Estimated by a model fitted to DFT

Q: What does estimated HSE06 give for a complex of Cl in place of one C atom and an O_C substitution in 3C-SiC?
A: The binding energy (Fermi level at mid-gap) is -0.79 eV.

Q: What does surrogate HSE06 give for Fe on Ga's site next to La on Ga's site in β-Ga2O3 (remark: shallow levels aren't counted)?
A: The thermodynamic charge transition level (+1/0) from the valence band is 0.86 eV.

Q: What does ML-HSE06 give for Al on Ga's site next to interstitial H in zinc-blende GaAs (F-43m)?
A: The binding energy (positive if they attract) (Al_Ga(0) + H_i(-1) → Al_Ga–H_i(-1)) is 0.24 eV.

Task: estimate the ML-HSE06 result for substitutional As on the Zr sublattice next to Mg on the Zr site in zircon-type ZrSiO4 (remark: shallow levels aren't counted).
Answer: energy of the +2/+1 transition above the valence band top 0.18 eV

Q: What does ML-estimated HSE06 give for substitutional Zr on the Ga site and O on the N sublattice side by side in wurtzite GaN?
A: The energy gain upon O_N(+1) + Zr_Ga(+1) → O_N–Zr_Ga(+2) is -0.49 eV.

Task: estimate the ML-estimated HSE06 result for Mn on Hf moving with a neighbouring V_Hf in the -1 charge state in monoclinic HfO2.
Answer: migration barrier 3.1 eV

Task: estimate the surrogate HSE06 result for gallium substituting for silicon next to a scandium atom occupying a silicon site in α-quartz SiO2 (remark: shallow levels aren't counted).
Answer: transition level above valence band (+1/0) 0.53 eV

Task: estimate the surrogate HSE06 result for Cr(i) with charge +3 in YF3 (Pnma) (orthorhombic).
Answer: rate-limiting migration barrier 1.81 eV

Task: estimate the ML-HSE06 result for W occupying one Zr site paired with the Si-on-Zr substitution at nearest-neighbour distance in monoclinic ZrO2.
Answer: binding energy (positive if they attract) (Fermi level at the host's own trapped hole's level) 0.26 eV

Task: estimate the ML-HSE06 result for a single Cl interstitial next to substitutional Te on the C site in diamond.
Answer: binding energy, neutral complex from neutral partners 1.76 eV

Task: estimate the surrogate HSE06 result for a nearest-neighbor pair of substitutional Si on the N sublattice and a Cd atom occupying a Si site in sinoite (Si2N2O).
Answer: association energy for Cd_Si(-1) + Si_N(0) → Cd_Si–Si_N(-1) 2.21 eV

Task: estimate the estimated HSE06 result for the Sb_Hf substitutional defect as a nearest neighbour of the P-on-O substitution in HfZrO4 (Pc) (an ordered alloy) (remark: shallow levels aren't counted).
Answer: +6/+4 thermodynamic level (from VBM) 1.8 eV